Q: What does ML-DFT (r2SCAN) give for the Al-Ga-Pd-Ru compound AlGa3Pd2Ru2 (P3m1, No. 156)?
A: The plasma energy ħω_p is 4.8 eV.

Task: estimate the ML-DFT (r2SCAN) result for Nb2Pd9Zn (I4/mmm).
Answer: plasma energy ħω_p 2.8 eV

Task: estimate the ML-DFT (r2SCAN) result for the Lu-Mo-Re compound Lu4Mo5Re3 (Immm, No. 71).
Answer: plasma energy ħω_p 3.9 eV

Q: What does ML-DFT (r2SCAN) give for Sb2FeMg3 (P6_3/mmc, No. 194)?
A: The plasma energy ħω_p is 1.6 eV.

Q: What does ML-DFT (r2SCAN) give for Mg5Pd6Zn (Immm)?
A: The plasma energy ħω_p is 6.7 eV.

Q: What does ML-DFT (r2SCAN) give for sodium manganese telluride (NaMn2Te4) (R-3m, No. 166)?
A: The plasma energy ħω_p is 2.9 eV.

Task: estimate the ML-DFT (r2SCAN) result for the Hf-Zn-Co-Cu compound Hf2Zn13Co4Cu2 (Immm, No. 71).
Answer: plasma energy ħω_p 3.0 eV

Task: estimate the ML-DFT (r2SCAN) result for the Rh-Pd-Ag compound RhPd2Ag (P4/mmm, No. 123).
Answer: plasma energy ħω_p 6.0 eV

Q: What does ML-DFT (r2SCAN) give for the Ba-Pd-Ga compound BaPd4Ga8 (I4/mmm, No. 139)?
A: The plasma energy ħω_p is 4.5 eV.

Task: estimate the ML-DFT (r2SCAN) result for Ba2MnZn2Sn2Ir2 (P2_1/m, No. 11).
Answer: plasma energy ħω_p 2.4 eV

Q: What does ML-DFT (r2SCAN) give for TiZnAgAs2Pd10 (Immm)?
A: The plasma energy ħω_p is 3.3 eV.

Task: estimate the ML-DFT (r2SCAN) result for Cu4Rh3Mn4 (Imm2).
Answer: plasma energy ħω_p 2.9 eV